Predictions of a model fitted to DFT for materials that may not exist:

When the TiPt$_{3}$/ZnO (10$\bar{1}$0) interface is calculated with ML-r2SCAN with HSE06 band edges (remark: this method failed a lab check), the Schottky barrier to the conduction band is -0.08 eV.

When PdSb2 on InGaAs2(110) is calculated with ML-r2SCAN, the interfacial energy is 0.76 J/m^2.

We ran ML-r2SCAN on V$_{4}$Si$_{12}$NiMo$_{3}$Pd (P2) and found that its resistivity ρ at 300 K is 69 μΩ cm.

When oxygen diffusion via vacancies in Rb$_{4}$Cu$_{6}$O$_{5}$ (P$\bar{6}$2c) (ion charge: 2, path: the easiest) is calculated with ML-HSE06 on a learned potential's paths, the migration energy ΔE$_{m}$ is 0.79 eV.